| Compound | Symmetry | Functional | Remark | Result |
|---|---|---|---|---|
| Au$_4$GeP$_8$ | I4$_1$/a, #88 | ML-DFT-r2SCAN | - | m$_h$ 0.54 m0 |
| amorphous Si60Ge25B8Ta7 oxide | - | ML-r2SCAN with HSE06's shift | a learned potential made the glass; this method failed a lab check | estimated Tauc optical gap 5.93 eV |
| R-3 CaSnF6(01-12) on P63/mmc MoS2(0001) | - | ML-r2SCAN+rVV10 with HSE06 band edges | - | VBO (CaSnF$_6$ relative to MoS$_2$) -5.63 eV |
| Pm-3m MgAg(100) on Pnma GeS(100) | - | ML-r2SCAN+rVV10 | this method failed a lab check | work of separation (WoS) 0.97 J/m² |